Machine-learning estimates, not calculations

With ML-HSE06, we obtain for the Li_Ga-Si_Sb complex in zinc-blende GaSb (F-43m) a neutral-state association energy of -0.09 eV.
With ML-HSE06, we obtain for W on the Zr sublattice adjacent to one P atom in place of a host O atom in monoclinic ZrO2 (P21/c) (remark: shallow levels aren't counted) a charge transition level (+5/+1) below the conduction band minimum of 3.22 eV.
Calculations on the Cl_i-K_i pair in zinc-blende GaP (F-43m) with ML-HSE06 yield a binding energy in the neutral charge state of 1.75 eV.
Calculations on hafnium substituting for silicon next to an extra, interstitial nitrogen atom in α-quartz SiO2 with ML-HSE06 yield a pair binding energy (Hf_Si(0) + N_i(+1) → Hf_Si–N_i(+1)) of 0.46 eV.
With surrogate HSE06, we obtain for the nearest-neighbour pair of the Cl interstitial and P on the Te sublattice in zinc-blende CdTe (F-43m) a complex binding energy for total charge 0 of 0.85 eV.
Calculations on a nearest-neighbor pair of interstitial F and a C_O substitution in alpha-Al2O3 with ML-predicted HSE06 yield an energy gain upon C_O(+2) + F_i(-1) → C_O–F_i(+1) of 3.1 eV.
Calculations on a complex of Hf replacing an O atom and a Fe atom at an interstitial site in polar orthorhombic HfO2 (Pca21) with estimated HSE06 (remark: shallow levels aren't counted) yield a thermodynamic charge transition level (+4/+2) from the valence band of 3.14 eV.
With surrogate HSE06, we obtain for a Hf atom occupying a Ge site paired with a Ni interstitial in quartz-type GeO2 an energy released by the reaction Hf_Ge(0) + Ni_i(0) → Hf_Ge–Ni_i(0) of 0.19 eV.
With ML-estimated HSE06, we obtain for the first-neighbour pair formed by the W_La substitutional defect and substitutional Na on the Al site in rhombohedral LaAlO3 a binding energy of the +2 complex of 1.16 eV.
With ML-predicted HSE06, we obtain for a complex of Mg on the Si sublattice and substitutional Si on the C site at nearest-neighbour separation in 4H-SiC (remark: shallow levels aren't counted) a E(0/-1) − E_VBM of 1.39 eV.
Calculations on Fe on the Mg sublattice paired with Na substituting for Mg at nearest-neighbour distance in rock-salt MgO with surrogate HSE06 (remark: shallow levels aren't counted) yield a 0/-1 level relative to the VBM of 3.88 eV.
With estimated HSE06, we obtain for the Ca_B substitutional defect paired with the F interstitial at nearest-neighbour distance in c-BAs (remark: shallow levels aren't counted) a ε(+1/0) referenced to the valence band edge of 0.2 eV.